Estimated by a model fitted to DFT

{"formula": "Si", "case": "diffusion of interstitial Cr, singly negative", "xc": "ML-estimated r²SCAN", "migration barrier [eV]": 0.73}
{"formula": "ZnSe", "sg": "F-43m", "case": "Br migration by the interstitial mechanism, zinc-blende, charge -1", "xc": "surrogate HSE06", "migration barrier [eV]": 0.78}
{"formula": "Ge", "case": "diffusion of interstitial Y, triply positive", "xc": "estimated r²SCAN", "migration barrier [eV]": 1.33}
{"formula": "bixbyite O₃Y₂", "case": "vacancy-assisted diffusion of substitutional Si on O sites, net charge 0", "xc": "estimated r²SCAN", "migration barrier [eV]": 2.45}
{"formula": "SiC", "sg": "F-43m", "case": "Re migration by the vacancy mechanism, 3C, on C's site, paired with a vacancy of C, charge +1", "xc": "ML-estimated HSE06", "migration barrier [eV]": 5.5}
{"formula": "GaP", "case": "diffusion of interstitial W, singly positive", "xc": "estimated r²SCAN", "migration barrier [eV]": 1.28}
{"formula": "monoclinic O₂Zr", "case": "diffusion of interstitial Mo, net charge +6", "xc": "estimated HSE06", "migration barrier [eV]": 2.18}
{"formula": "rock-salt CTi", "case": "vacancy-assisted diffusion of substitutional Cl on C sites", "xc": "ML-r²SCAN", "migration barrier [eV]": 3.83}